Machine-learning estimates, not calculations

ML-estimated r²SCAN+rVV10 gives RbDyS<sub>2</sub> (0001) [R-3m] with a NdSe (100) [Fm-3m] overlayer (remark: this method failed a lab check: work of separation) a work of interfacial separation of 0.22 J/m2.
ML-estimated r²SCAN+rVV10 predicts that WTe<sub>2</sub> (001) [Pmn2<sub>1</sub>] with a Pt (111) [Fm-3m] overlayer has a work of interfacial separation of 1.41 J/m2.
ML-estimated r²SCAN+rVV10 predicts that a film of cubic BN (110) on Cs2PtCl6 (110) has a work of interfacial separation of 0.31 J/m2.
ML-estimated r²SCAN+rVV10 gives SrGeTeO<sub>6</sub> (11-20) [P312] with a Cu<sub>3</sub>Au (111) [Pm-3m] overlayer (remark: this method failed a lab check: work of separation) a work of interfacial separation of 1.74 J/m2.
ML-estimated r²SCAN+rVV10 predicts that YNbO<sub>4</sub> (010) [C2/c] with a Ti<sub>2</sub>AlC (0001) [P6<sub>3</sub>/mmc] overlayer (remark: this method failed a lab check: work of separation) has a work of interfacial separation of 2.46 J/m2.
ML-estimated r²SCAN+rVV10 predicts that a film of Mg (0001) on LaAlO<sub>3</sub> (10−14) (remark: this method failed a lab check: a work of adhesion's change between two substrates) has a work of separation (WoS) of 0.98 J/m2.
ML-estimated r²SCAN+rVV10 gives P63/mcm Y5Ge3(0001) on F-43m AlSb(111)B (remark: this method failed a lab check: work of separation) a work of interfacial separation of 1.98 J/m2.
ML-estimated r²SCAN+rVV10 predicts that Ba<sub>2</sub>MgWO<sub>6</sub> (100) [Fm-3m] with a SiGe (110) [F-43m] overlayer has a work of interfacial separation of 1.15 J/m2.